These notes report only estimates from a machine-learned model of what the named methods would give, not calculations or measurements. Some random noise has been added.

ML-r2SCAN | the In(101)/Ti-ended Mn5Si3-type Ti5Si3(0001) interface with H impurities at 7.7e14 cm⁻² (remark: not checked against measurements) | work of separation | 1.2 J/m2
For a system consisting of Au(111) deposited over S at a dose of 5.6e14 cm^-2 on C40-type VSi2(0001) (remark: this method has passed no lab check, and failed one on pairs that react), the ML-r2SCAN+rVV10 film-substrate work of separation (including relaxation, with the impurity remaining on the surface where it is more stable) is 0.7 J/m2.
The ML-r2SCAN functional places the relaxed separation work (lower of the values for leaving the impurity on the film or on the substrate) for Au(001) on YF3(111) (β-YF3 structure) with an amount of Al equivalent to 0.33 ML trapped beneath the film (remark: not checked against measurements) at 0.73 J/m2.
The short answer is that the ML-r2SCAN work of adhesion (energy per area to part the interface into relaxed surfaces, leaving the impurity where the energy is lower) for an overlayer of Sn(100) on B-type pentoxide-type Ta2O5(100) with P at a coverage of 0.58 ML at the buried interface (remark: not checked against measurements) is 0.24 J/m2.
Entry for a film of Ag(111) on LiAlO2(100) (γ-LiAlO2 structure) with a sheet density of 1.2e15 F atoms per cm² at the interface (remark: not checked against measurements): ML-r2SCAN relaxed work of separation (impurity left on the energetically preferred surface) = about 0.7 J/m2.
The ML-r2SCAN+rVV10 prediction for the work of separation (relaxed, with the impurity staying on whichever surface gives the lower energy) of Ru(0001) deposited over B at an areal density of 13.5 nm^-2 on B-ended HfB2(0001) (aluminium diboride structure) (remark: this method has passed no lab check, and failed one on pairs that react) is about 4.1 J/m².
Evaluating the relaxed separation work (lower of the values for leaving the impurity on the film or on the substrate) for Ta(110) on ZrO2(001) (tetragonal zirconia structure) with O at a coverage of 0.60 ML trapped beneath the film (remark: this method failed a lab check: a work of adhesion's change between two substrates) with ML-r2SCAN+rVV10 gives about 1.63 J/m².
We consider Au(111) deposited over S at a coverage of 0.80 ML on rutile-type IrO2(110) (remark: not checked against measurements), for which the ML-r2SCAN relaxed film-substrate work of separation is 0.5 J/m2.
System: an interface holding 0.11 ML of N between CuPd(110) and α-cristobalite-type SiO2(111) (remark: not checked against measurements); functional: ML-r2SCAN; impurity-modified work of separation: about 0.4 J/m2.
The ML-r2SCAN functional places the relaxed work of separation (impurity left on the energetically preferred surface) for FeB-type TiB(101) coated with Cr(110), with N at 11.5 atoms per nm² at the boundary (remark: not checked against measurements) at 3.36 J/m².
We report the ML-r2SCAN work of separation for the Cr(110)/HfO2(101) (tetragonal zirconia structure) stack with F impurities at 9.8e14 cm⁻² between the layers (remark: not checked against measurements) as about 1.1 J/m2.
The ML-r2SCAN+rVV10 prediction for the work of adhesion (energy per area to part the interface into relaxed surfaces, leaving the impurity where the energy is lower) of Sb(0001) on S-ended Ti2SC(0001) (211 MAX structure) with 2.8e14 B atoms per square centimetre trapped beneath the film (remark: this method has passed no lab check, and failed one on pairs that react) is about 0.37 J/m2.
The table lists the ML-r2SCAN relaxed film-substrate work of separation for Ni(111) bonded to N-ended Ta2N(11-21) (ε-Fe2N structure) with an amount of F equivalent to 0.58 ML in between (remark: not checked against measurements) as 0.5 J/m².
Within the ML-r2SCAN approximation, the work of separation (relaxed separated slabs minus the joined interface, per unit area, with the impurity on its preferred side) for Sn(100) on AlF3(11-20) (rhombohedral trifluoride structure) with 0.75 ML of H where the two meet (remark: not checked against measurements) takes the value about 0.4 J/m2.
Note on the TiAl(101)/TaN-ended Ta2N(11-21) (ε-Fe2N structure) stack with 3.9 atoms/nm² of N between the layers (remark: this method has passed no lab check, and failed one on pairs that react): work of separation (relaxed, with the impurity staying on whichever surface gives the lower energy) with ML-r2SCAN+rVV10 is 3.17 J/m².
ML-r2SCAN+rVV10 predicts the relaxed work of adhesion for a film of Be(0001) on NiSi2(110) (fluorite structure) with O at an areal density of 12.2 nm^-2 at the interface (remark: this method has passed no lab check, and failed one on pairs that react) to be about 0.77 J/m2.
